crystal	symmetry	theory	remark	result
a-N0.7La0.3O2.2 on a 4H-SiC substrate	-	ML-r²SCAN with hybrid band edges	a learned potential made the glass; this method failed a lab check	conduction band discontinuity (insulator minus the semiconductor) 1.4 eV
germanium tetrafluoride	P4_2/m	ML-HSE06	-	electronic dielectric constant 2.1
cubic germanium telluride (100)/cubic copper(I) bromide (110) interface	-	ML-r²SCAN+rVV10 with HSE06 band edges	-	VBO (film relative to the substrate) 0.9 eV
glassy Hf–Al–O–N (27.4 at.% Hf, 9.1 at.% Al, 53.3 at.% O and 10.2 at.% N)	-	ML-r²SCAN+rVV10	a learned potential made the glass	tensile modulus 160 GPa
AgBS2	I-42d	ML-r2SCAN	-	electronic dielectric constant 7.1
glassy Al–Sc–O–N (29.5 at.% Al, 13.3 at.% Sc, 43.5 at.% O and 13.7 at.% N)	-	ML-r²SCAN with HSE06's shift	a learned potential made the glass; this method failed a lab check	predicted Tauc gap 4.6 eV
Y6Sc4Fe2Ni3Pd5C5	P4/mmm	ML-PBEsol	-	incompressibility 130 GPa
PbHfO3/KNbO3 on BaGe0.5Sn0.5O3(001)	-	an ML model of a dielectric-dependent hybrid+SOC	this method failed a lab check	VBO (first layer relative to the second layer) 0.7 eV
ruthenium aluminide (110)/1L-ZrS2	-	ML-r²SCAN+rVV10	-	work of adhesion W_adh for rigid separation 2.0 J m⁻²
tetragonal MnIr(112)/rhombohedral magnesium cyanamide (01-12) Schottky contact	-	ML-r²SCAN+rVV10 with HSE06 band edges	this method failed a lab check	electron injection barrier 2.4 eV
junction between GaAsSb (Sb content 50%) and In0.5625Ga0.4375As0.875P0.125 (substrate: AlAs0.6875Sb0.3125(001))	-	ML-HSE06+SOC	this method failed a lab check	CBO (second layer relative to the first layer) -0.5 eV
a-Si2Ta2O9 on a gallium antimonide substrate	-	ML-r²SCAN with hybrid band edges	a learned potential made the glass; this method failed a lab check	conduction band discontinuity (insulator minus the semiconductor) 1.8 eV